Machine-learning estimates, not calculations

Calculations on O_Si with a neighbouring V_Si in the +2 charge state in 3C-SiC with ML-estimated HSE06 yield a diffusion barrier of 7.77 eV. With ML-predicted HSE06, we obtain for C on the O sublattice and I occupying one O site side by side in rutile GeO2 [P42/mnm] a binding energy with the Fermi level at mid-gap of 1.13 eV. Calculations on La at an Al site paired with a S atom occupying a N site in wurtzite AlN [P63mc] with ML-predicted HSE06 yield a Fermi-level-dependent binding energy at the valence band's top of -0.35 eV. Calculations on substitutional yttrium on the gallium sublattice beside sodium replacing a gallium atom in beta-Ga2O3 [C2/m] with ML-estimated HSE06 yield a binding energy of the complex formed via Na_Ga(-1) + Y_Ga(0) → Na_Ga–Y_Ga(-1) of 0.15 eV.